Approximate values from a learned model (not first-principles results).

[ML-DFT (r2SCAN)] amorphous Fe69Co13Ta8B10 (remark: a learned potential made the glass): density = 8.83 g/cm³
[ML-DFT (r2SCAN)] amorphous Fe75B21Y4 (remark: a learned potential made the glass): density = 7.07 g/cm³
[ML-DFT (r2SCAN)] amorphous Co80Si10Y10 (remark: a learned potential made the glass): density = 7.66 g/cm³
[ML-r2SCAN+rVV10] amorphous Cu77Al23 oxynitride with 34% N (remark: a learned potential made the glass): density = 4.81 g/cm³